crystal	symmetry	case	method	E_form [eV]
Be₄PaC₄	P4/nbm, No. 125	neutral C monovacancy, C-rich	ML-DFT-r2SCAN	0.73
lithium osmate (LiOsO₃)	R3̄, No. 148	neutral Li monovacancy, Li-rich	ML-DFT-r2SCAN	3.81
SrNiScSe₃	Cmcm, No. 63	neutral Sr monovacancy, Sr-rich	ML-DFT-r2SCAN	4.42
AgCa₂V₄Si₈S₂₄	P2, No. 3	neutral S monovacancy, S-rich	ML-DFT-r2SCAN	1.18
Nb₂SeS₂	C222₁, No. 20	neutral Se monovacancy, Se-rich	ML-DFT-r2SCAN	3.62
lutetium chromite (LuCrO₃)	Pnma, No. 62	neutral O monovacancy, O-rich	ML-DFT-r2SCAN	5.91
CaHf7O15	P1	neutral O vacancy, O-rich	ML-DFT-r2SCAN	6.28
Ca₃Sc₇MnSiSe₁₁	P4mm, No. 99	neutral Si monovacancy, Si-rich	ML-DFT-r2SCAN	0.64
GeF4	I4/mmm	neutral F vacancy, F-rich	ML-r2SCAN+rVV10	4.06
BaCeN₂	R3̄m, No. 166	neutral N monovacancy, N-rich	ML-DFT-r2SCAN	1.87
V₂CoPt₈	C2/m, No. 12	neutral Co monovacancy, Co-rich	ML-DFT-r2SCAN	1.14
CsPO₂NH	P1, No. 1	neutral O monovacancy, O-rich	ML-DFT-r2SCAN	3.81